These calculated values have been blurred a little, so none is exact.

The approximate r²SCAN+rVV10 with HSE06 band edges value of the valence band offset (bottom layer relative to the top layer) for WSe2/SbI3 bilayer (remark: this method failed a lab check: barrier for holes) is about -0.79 eV.
Our approximate r²SCAN+rVV10 with HSE06 band edges estimate of the valence band offset (bottom layer relative to the top layer) for BiOI/WS2 bilayer (remark: this method failed a lab check: barrier for holes) is about 1.3 eV.
In approximate r²SCAN+rVV10 with HSE06 band edges, the valence band offset (bottom layer relative to the top layer) associated with WSTe on HfNBr (remark: this method failed a lab check: barrier for holes) is about -2.4 eV.
In approximate r²SCAN+rVV10 with HSE06 band edges, the valence band offset (bottom layer relative to the top layer) associated with WSi2N4 on MoTeS (remark: this method failed a lab check: barrier for holes) is -0.33 eV.
The approximate r²SCAN+rVV10 with HSE06 band edges valence band offset (bottom layer relative to the top layer) for BiClTe on GeBi2Te4 (remark: this method failed a lab check: barrier for holes) is about 1.15 eV.
Evaluating the valence band offset (bottom layer relative to the top layer) for BiITe/WSi2N4 bilayer (remark: this method failed a lab check: barrier for holes) with approximate r²SCAN+rVV10 with HSE06 band edges gives -0.24 eV.
Note that the approximate r²SCAN+rVV10 with HSE06 band edges valence band offset (bottom layer relative to the top layer) for LaOBr/W0.25Mo0.75Te2 bilayer (remark: this method failed a lab check: barrier for holes) is about 3.01 eV.
We report the approximate r²SCAN+rVV10 with HSE06 band edges valence band offset (bottom layer relative to the top layer) for WS2/MoSi2N4 bilayer (remark: this method failed a lab check: barrier for holes) as -0.1 eV.
Evaluating the valence band offset (bottom layer relative to the top layer) for ZnPS3/InSe bilayer (remark: this method failed a lab check: barrier for holes) with approximate r²SCAN+rVV10 with HSE06 band edges gives 0.1 eV.
Going by approximate r²SCAN+rVV10 with HSE06 band edges, the valence band offset (bottom layer relative to the top layer) for WSeS/HfS2 bilayer (remark: this method failed a lab check: barrier for holes) should be -1.32 eV.
With approximate r²SCAN+rVV10 with HSE06 band edges, the valence band offset (bottom layer relative to the top layer) for WS2 on MoSi2N4 (remark: this method failed a lab check: barrier for holes) is -0.1 eV.
For a system consisting of Mo0.75W0.25Se2 on WSe2 (remark: this method failed a lab check: barrier for holes), the approximate r²SCAN+rVV10 with HSE06 band edges valence band offset (bottom layer relative to the top layer) is about 1.00 eV.
The value we adopt for the approximate r²SCAN+rVV10 with HSE06 band edges valence band offset (bottom layer relative to the top layer) of MoSe2/In2Se3-down bilayer (remark: this method failed a lab check: barrier for holes) is about 0.00 eV.
If approximate r²SCAN+rVV10 with HSE06 band edges is used for ZrNI on BiTeI (remark: this method failed a lab check: barrier for holes), the resulting valence band offset (bottom layer relative to the top layer) is -1.1 eV.
Q: What is the approximate r²SCAN+rVV10 with HSE06 band edges valence band offset (bottom layer relative to the top layer) for GaSe on BiOI (remark: this method failed a lab check: barrier for holes)? A: about -0.10 eV.
